Approximate values: calculated results with some random noise added.

Within the approximate r2SCAN (VASP, relaxed, cells: 2) approximation, the bulk-to-site segregation energy for B_Si in the film at the a-Ti₀.₅₀(Si,Ge)0.50/Si₀.₅Ge₀.₅ interface (sample 4, site 4, neighbors: 3 Ti, 2 Ge, 2 Si) takes the value about -0.28 eV.
Our approximate HSE06 with spin–orbit coupling estimate of the bulk-to-site segregation energy for the a-Ti₀.₅₀(Si,Ge)0.50/Si₀.₅Ge₀.₅ junction doped with B at Ge site 5 of atomic plane 1 (neighbouring atoms: 4 Ti and 2 Ge, wide sample 9) is 0.09 eV.
Result for the Al-on-Si defect in atomic layer 2 (site 3, next to 4 Si atoms) of the Si/amorphous Ni₀.₅₀Si₀.₅₀ junction, sample 4, approximate r2SCAN (Ansatz, on VASP's structure) level, bulk-to-site segregation energy: about -0.11 eV.
The approximate r2SCAN (VASP, relaxed) functional places the bulk-to-site segregation energy for the B-on-Si defect in atomic layer 3 (site 1, next to 4 Si atoms) of the Si/amorphous Co₀.₅₀Si₀.₅₀ junction, sample 4 at -0.18 eV.
Applied to the P dopant occupying void site 1, surrounded by 1 Ti, 2 Ge and 4 Si atoms, in the film of amorphous-Ti₀.₅₀(Si,Ge)0.50-on-Si₀.₅Ge₀.₅ contact sample 14, approximate r2SCAN (Ansatz, on VASP's structure) gives the bulk-to-site segregation energy as 1.1 eV.
Q: What is the approximate HSE06 (VASP, unrelaxed) bulk-to-site segregation energy for S for Ge in the film (site 3, with 4 Ti and 3 Si as neighbours) at a contact of amorphous Ti0.50(Si,Ge)0.50 on Si0.5Ge0.5, wide sample 3? A: -1.42 eV.
Q: What is the approximate r2SCAN (VASP, relaxed) bulk-to-site segregation energy for B in a void of the film (site 1, with no as neighbours) at a contact of amorphous Ti0.50(Si,Ge)0.50 on Si0.5Ge0.5, sample 15? A: about 0.6 eV.
Our approximate r2SCAN (VASP, relaxed, spin orbit: False) estimate of the bulk-to-site segregation energy for In for Si in plane 2 (site 4, with 1 Ti and 4 Si as neighbours) at a contact of amorphous Ti0.33Si0.67 on Si, sample 1 is about -0.96 eV.
For the bulk-to-site segregation energy for the As dopant occupying Si site 1 in layer 1 of an amorphous Ti₀.₃₃(Si,Ge)0.67 contact to Si₀.₅Ge₀.₅ (2 Ge and 2 Si nearest neighbors, sample 2), the approximate HSE06 with spin–orbit coupling value is -1.06 eV.
For the B-on-Si defect in atomic layer 4 (site 1, next to 4 Si atoms) of the Si/amorphous Ti₀.₅₀Si₀.₅₀ junction, sample 26, the approximate HSE06 with spin–orbit coupling bulk-to-site segregation energy is -1.08 eV.
If approximate r2SCAN (VASP, relaxed) is used for B_Si in the film at the a-Ti₀.₅₀(Si,Ge)0.50/Si₀.₅Ge₀.₅ interface (sample 1, site 2, neighbors: 2 Ti, 3 Ge, 2 Si), the resulting bulk-to-site segregation energy is about -0.56 eV.
For a system consisting of an atom of indium inserted among 1 Ti and 8 Si neighbours in a void of the amorphous Ti₀.₅₀Si₀.₅₀ contact film on Si (sample no. 25, site no. 1), the approximate r2SCAN (VASP, relaxed, spin orbit: False) bulk-to-site segregation energy is -1.32 eV.
